# Learned estimates of DFT results for real and hypothetical materials (not first-principles results)

actinium yttrium indium oxide Ac$_2$YInO$_6$ (space group P$\bar{3}$c1)
functional: ML-DFT (r2SCAN)
static dielectric constant: 25.6

Zn$_6$SnSe$_4$S$_4$ (space group R3)
functional: ML-r²SCAN and r²SCAN+rVV10
static dielectric constant: 9.6

cesium terbium calcium telluride CsTbCaTe$_3$ (space group Cmcm)
functional: ML-r²SCAN and r²SCAN+rVV10
static dielectric constant: 11.7

Sr$_2$YbSbO$_6$ (space group Fm$\bar{3}$m)
functional: ML-r²SCAN and PBEsol+U
static dielectric constant: 22.2

Ni$_3$Se$_4$O$_{10}$Cl$_2$ (space group C2)
functional: ML-r²SCAN+U and HSE06
static dielectric constant: 7.6

cesium bismuth fluoride Cs$_2$BiF$_6$ (space group Fm$\bar{3}$m)
functional: ML-r²SCAN+U and HSE06
static dielectric constant: 6.23

RaMg3NbSe5 (space group P-43m)
functional: ML-HSEsol
static dielectric constant: 9.6

PbTa(AsO$_4$)$_3$ (space group R3c)
functional: ML-DFT (r2SCAN)
static dielectric constant: 11.4

HgMo(SO$_4$)$_2$ (space group R$\bar{3}$)
functional: ML-r²SCAN+U and HSE06
static dielectric constant: 11.9

F11Ir2Pr (space group Ibam)
functional: ML-DFT (r2SCAN)
static dielectric constant: 6.06

Ge(NH)2·H2N (space group R3)
functional: ML-DFT (r2SCAN)
static dielectric constant: 5.33

Ba$_3$Ra$_2$SrP$_4$O$_{16}$ (space group R$\bar{3}$m)
functional: ML-DFT (r2SCAN)
static dielectric constant: 13.7

K$_{12}$Rb$_2$Ba$_2$Mg$_2$Se$_{11}$ (space group R3m)
functional: ML-DFT (r2SCAN)
static dielectric constant: 7.5

BiF3 (space group Fd-3m)
functional: ML-DFT (r2SCAN)
static dielectric constant: 35.5

UTl8PbSe7O (space group R-3)
functional: ML-r²SCAN and r²SCAN+rVV10
static dielectric constant: 34.2

BeGe$_2$P$_2$ (space group F222)
functional: ML-r²SCAN and r²SCAN+rVV10
static dielectric constant: 12.9